# A fitted model's guesses for real and hypothetical materials

[ML-r2SCAN with HSE06 band edges] cubic CaO2 [Pa-3, cubic], Cu_O defect (remark: further charges may be stable): (+/0) thermodynamic transition level above the valence band edge = 1.98 eV
[ML-hybrid DFT (HSE06)] tetragonal SnCd2GeP4 [I-4, tetragonal], Er_Cd defect (remark: further charges may be stable; 4f levels left out): (+/0) thermodynamic transition level above the valence band edge = 1.43 eV
[ML-r2SCAN+rVV10 with HSE06 band edges] trigonal NiO2 [P-3m1, trigonal], Cl_O defect (remark: further charges may be stable): (+/0) thermodynamic transition level above the valence band edge = 1.59 eV
[ML-hybrid DFT (HSE06)] monoclinic ScNa3As2 [P21/c, monoclinic], Va_As defect (remark: further charges may be stable): (+/0) thermodynamic transition level above the valence band edge = 1.48 eV
[ML-r2SCAN with HSE06 band edges] tetragonal ordered Cd0.5Zn0.5S [P-4m2, tetragonal], Fe_Zn defect (remark: further charges may be stable): (+/0) thermodynamic transition level above the valence band edge = 0.97 eV
[ML-DD-RSH-CAM] orthorhombic W3Sr5O14 [Aea2, orthorhombic], Va_O defect (remark: further charges may be stable): (+/0) thermodynamic transition level above the valence band edge = 4.87 eV
[ML-r2SCAN with HSE06 band edges] monoclinic TlSrBAs2S7 [P21/c, monoclinic], Va_B defect (remark: further charges may be stable): (+/0) thermodynamic transition level above the valence band edge = 0.95 eV
[ML-r2SCAN with HSE06 band edges] orthorhombic Mg2SrO3 [Immm, orthorhombic], Tb_Sr defect (remark: further charges may be stable; 4f levels left out): (+/0) thermodynamic transition level above the valence band edge = 4.74 eV